Machine-learning estimates, not calculations

At the surrogate HSE06 level, the Ca–S complex (CaF–SF) in fluorite calcium fluoride (remark: shallow levels aren't counted) shows a transition level above valence band (+7/+6) of 1.47 eV.